compound	space group	method	long-wavelength refractive index
NbO2Br	P21/m	ML-r2SCAN+rVV10 shifted to the HSE06 gap	2.3
MgFrGe₂F₁₃	P1̄	ML-r2SCAN shifted to the HSE06 gap	1.42
Cs₂SrTe₂O₆	R3̄m	ML-r2SCAN shifted to the HSE06 gap	1.8
In2BF11	Ibam	ML-r2SCAN shifted to the HSE06 gap	1.42
Co₃Si₃Ni₉SnO₂₀	C2	ML-r2SCAN+rVV10 shifted to the HSE06 gap	2.0
Ba₂LaUS₆ (barium lanthanum uranium sulfide)	P2₁/c	ML-r2SCAN+rVV10 shifted to the HSE06 gap	2.3
SrMgSn₂S₄ (strontium magnesium tin sulfide)	P2/m	ML-r2SCAN+rVV10 shifted to the HSE06 gap	2.9
Cu₃SbO₄F₃	Cmm2	ML-r2SCAN shifted to the HSE06 gap	1.8
ScNaSiO₄	P3	ML-r2SCAN shifted to the HSE06 gap	1.7
Ni₅Te₂S₂Br₂O₁₂	P1̄	ML-r2SCAN+U shifted to the HSE06 gap	2.0
K3Rb3Ag4Cl10	Immm	ML-r2SCAN+rVV10 shifted to the HSE06 gap	1.7
Rb2BaCdCl6	Fm-3m	ML-r2SCAN+rVV10 shifted to the HSE06 gap	1.6
V₂CdSbO₈	Cmmm	ML-r2SCAN+U shifted to the HSE06 gap	2.3
Rb2Y4Cu4O9	I4/mmm	ML-r2SCAN shifted to the HSE06 gap	2.0
KNa₃Zr₂Se₆ (potassium sodium zirconium selenide)	P2₁/c	ML-r2SCAN+rVV10 shifted to the HSE06 gap	2.5
K2ZnScF7	Imm2	ML-r2SCAN shifted to the HSE06 gap	1.43
CsRbY₂Br₈ (cesium rubidium yttrium bromide)	R3̄	ML-r2SCAN+rVV10 shifted to the HSE06 gap	1.7
Cu₃La₃US₈ (copper lanthanum uranium sulfide)	R3̄m	ML-r2SCAN+rVV10 shifted to the HSE06 gap	2.5
VNa₃O₃S	P2₁/m	ML-r2SCAN shifted to the HSE06 gap	1.9
Cs₄Sb₂PdAu	Cmcm	ML-r2SCAN+rVV10 shifted to the HSE06 gap	2.8
Sr4MgGe2N6	P21	ML-r2SCAN shifted to the HSE06 gap	2.2
CsLaO₂ (cesium lanthanum oxide)	R3̄m	ML-r2SCAN shifted to the HSE06 gap	1.9
SrLaAgTe2Se	Cmcm	ML-r2SCAN+rVV10 shifted to the HSE06 gap	2.8
AgTl₆KSe₅S₅	C222₁	ML-r2SCAN+rVV10 shifted to the HSE06 gap	2.9
Ra₂BiAmO₆ (radium bismuth americium oxide)	C2/m	ML-r2SCAN shifted to the HSE06 gap	2.4
MnAg₂F₆ (manganese silver fluoride)	C2	ML-r2SCAN+U shifted to the HSE06 gap	2.0
BaInPO	Pmc21	ML-r2SCAN+rVV10 shifted to the HSE06 gap	2.5
Co₉PbAu₃F₂₉ (cobalt lead gold fluoride)	Immm	ML-r2SCAN+U shifted to the HSE06 gap	1.8
Zn2GaSb(OH)12	P-3	ML-r2SCAN+rVV10 shifted to the HSE06 gap	1.7
LiPTeO5	P-1	ML-r2SCAN shifted to the HSE06 gap	1.8
C₂₈H₃₀As₄O₂S₂	P1̄	ML-r2SCAN+rVV10 shifted to the HSE06 gap	1.9
Cs₃Bi₃US₈ (cesium bismuth uranium sulfide)	R3̄m	ML-r2SCAN+rVV10 shifted to the HSE06 gap	2.3